Machine-learning estimates, not calculations

ML-estimated HSE06 predicts that Fe diffusing interstitially in zircon-type HfSiO₄ (q = +4) has a migration barrier of 0.88 eV.
estimated HSE06 gives I diffusing interstitially in rutile TiO₂ (q = +1) a migration barrier of 1.13 eV.
estimated r2SCAN predicts that Hf-vacancy-assisted migration of Hf-site B in monoclinic HfO₂ (q = -5) has a migration barrier of 2.31 eV.
ML-HSE06 predicts that Al migration by the interstitial mechanism in InGaZnO4 [P2/m] (ordered crystalline, charge +1) has a migration barrier of 1.21 eV.
estimated r2SCAN gives vanadium diffusing interstitially in zincblende AlAs (q = +3) a migration barrier of 1.53 eV.
surrogate HSE06 gives W diffusing interstitially in diamond-cubic C (q = +1) a migration barrier of 2.86 eV.
ML-r2SCAN gives Cl diffusing interstitially in bulk 2H-MoS₂ (q = +1) a migration barrier of 1.21 eV.
ML-estimated r2SCAN predicts that Ta-vacancy-assisted migration of Ta-site Mg in rocksalt TaC has a migration barrier of 4.59 eV.
ML-r2SCAN gives O-vacancy-assisted migration of O-site Br in α-quartz GeO₂ (q = -1) a migration barrier of 3.65 eV.
estimated r2SCAN gives Zr migration by the interstitial mechanism in Si3N4 [P63/m] (β-phase, charge 0) a migration barrier of 0.62 eV.
surrogate r2SCAN gives Zn diffusing interstitially in tetragonal SrTiO₃ (q = 0) a migration barrier of 1.13 eV.
estimated r2SCAN gives O-vacancy-assisted migration of O-site N in monoclinic ZrO₂ (q = +3) a migration barrier of 1.82 eV.
ML-estimated HSE06 gives Ru diffusing interstitially in orthorhombic Si₂N₂O (q = +1) a migration barrier of 0.64 eV.
ML-HSE06 gives In diffusing interstitially in 4H-SiC (q = +3) a migration barrier of 2.23 eV.
ML-HSE06 predicts that I migration by the interstitial mechanism in ZnTe [F-43m] (zinc-blende, charge -1) has a migration barrier of 0.99 eV.
estimated r2SCAN gives Al-vacancy-assisted migration of Al-site As in corundum Al₂O₃ (q = -1) a migration barrier of 2.53 eV.